Within ML-DFT-r2SCAN, InMg$_3$NaTe$_5$ (P2$_1$3, cubic) (remark: without LO-TO splitting) is found to have a highest-frequency Γ mode without LO–TO splitting of 276 cm-1. Within ML-r²SCAN+rVV10, K$_8$I$_8$Br$_7$ClF$_8$ (Pna2$_1$, orthorhombic) (remark: without LO-TO splitting) is found to have a highest-frequency Γ mode without LO–TO splitting of 370 cm-1.